- In(101) bonded to Ta₃N₅(011) (pseudobrookite type): ML-r²SCAN+rVV10 with HSE06 band edges electron barrier -0.02 eV